Approximate values: calculated results with some random noise added.

Question: For diffusion of interstitial K in ordered crystalline InGaZnO4 (q=+1) (remark: r2SCAN's barrier changed by -0.36 eV from the smaller supercell to the larger, so it may not be converged in the cell's size; In r2SCAN a form with the displaced host atom further from the guest, or the host further rearranged, lies up to 0.2 eV below the lowest compact form), what is the upper bound on the migration barrier (within the (0 0 1) plane) in approximate DFT (r2SCAN)? Answer: 1.8 eV.
This section concerns a pair made of a B-for-Si substitution and a P-for-Si substitution in β-SiC, whose binding energy (positive if they attract) (between neutral defects) in approximate hybrid DFT (HSE06) is about 2.2 eV.
Next is a pair made of a substitutional Ga atom and a substitutional P atom in diamond-cubic Ge (#227), where approximate hybrid DFT (HSE06) puts the binding energy (positive if they attract) (between neutral defects) at about 1.69 eV.
The value we adopt for the approximate r2SCAN+rVV10 unrelaxed work of separation of the In(001)/SnSe monolayer junction is 0.57 J/m².
The entry for N on P's site next to Zn on In's site in zinc-blende InP (F-43m) records the approximate hybrid DFT (HSE06) binding energy (positive if they attract) (between neutral defects) as 0.38 eV.
The approximate r2SCAN+rVV10 with HSE06 band edges value of the electron barrier from the lower sheet into the upper for Mo0.5W0.5S2/GeI2 bilayer is -0.1 eV.
Next is fcc Al(100) on an orthorhombic Li2PdO2(011) substrate (remark: this method failed a lab check: a barrier's change between two metals on one substrate), where approximate r2SCAN+rVV10 with HSE06 band edges puts the electron barrier at about 0.86 eV.
Using approximate hybrid DFT (HSE06), we find that the transition level above valence band (0/-1) for a N-for-O substitution in zircon-type HfSiO4 is 2.53 eV.
For the Hf/N-terminated diamond(111) interface (remark: this method failed its lab check), the electron barrier expected from approximate r2SCAN with HSE06 band edges is about 2.88 eV.
The entry for the β-Al0.25In0.25Ga1.5O3/β-AlGaO3 heterojunction, (−201) orientation, at the in-plane lattice constant of β-Ga2O3 (remark: this method failed a lab check: barrier for holes) records the approximate dielectric-dependent hybrid+SOC hole barrier from the first layer into the second as about 0.19 eV.
Based on approximate DFT (r2SCAN), the upper bound on the migration barrier (within the (2 0 -1) plane) for diffusion of interstitial S in β-Ga2O3 (q=0) is estimated at 2.43 eV.
In the case of a Σ = 5 (310) grain boundary in iridium with a substitutional Cl solute occupying the roomy site, the segregation energy per defect from approximate HSE06 (Ansatz, on a learned potential's structure, mesh ang: 24) is -3.14 eV.
The table lists the approximate r2SCAN+rVV10 with HSE06 band edges hole barrier from the lower sheet into the upper for PtSTe/TiNBr bilayer (remark: unreliable, as it has next to no gap; this method failed a lab check: barrier for holes) as -0.92 eV.
The approximate DFT (r2SCAN) data give the transition level above valence band (+1/0) for a pair made of a N-for-O substitution and a Sn-for-Ga substitution in beta-Ga2O3 (#12) as about 0.85 eV.
